Surrogate-model predictions

compound & space group & system & theory & remark & result \\
\hline
HfSiO4 & I41/amd & Nb on Si's site next to interstitial N & ML-predicted HSE06 & shallow levels aren't counted & transition level above valence band (0/-1) 4.42 eV \\
corundum (Al$_2$O$_3$) & - & Fe–P defect pair (Fe$_{\mathrm{i}}$–P$_{\mathrm{O}}$) & ML-estimated HSE06 & shallow levels aren't counted & transition level above valence band (0/-1) 5.75 eV \\
4H-SiC & - & Si–K defect pair (Si$_{\mathrm{C}}$–K$_{\mathrm{Si}}$) & surrogate HSE06 & shallow levels aren't counted & transition level above valence band (+1/0) 1.28 eV \\
polar orthorhombic HfO$_2$ & Pca2$_1$ & Se–Na defect pair (Se$_{\mathrm{O}}$–Na$_{\mathrm{Hf}}$) & surrogate HSE06 & shallow levels aren't counted & transition level above valence band (+5/+3) 0.89 eV \\
monoclinic ZrO$_2$ & - & Cu–Al defect pair (Cu$_{\mathrm{i}}$–Al$_{\mathrm{Zr}}$) & ML-HSE06 & shallow levels aren't counted & transition level above valence band (+1/0) 2.78 eV \\
beta-Si3N4 & P63/m & Ga on Si's site next to Nb on Si's site & surrogate HSE06 & shallow levels aren't counted & transition level above valence band (+1/0) 0 eV \\
h-BN & P6$_3$/mmc & Re–O defect pair (Re$_{\mathrm{B}}$–O$_{\mathrm{N}}$) & ML-estimated HSE06 & shallow levels aren't counted & transition level above valence band (+3/+2) 0.52 eV \\
wurtzite AlN & P6$_3$mc & O–Si defect pair (O$_{\mathrm{i}}$–Si$_{\mathrm{N}}$) & estimated HSE06 & shallow levels aren't counted & transition level above valence band (+2/+1) 1.5 eV \\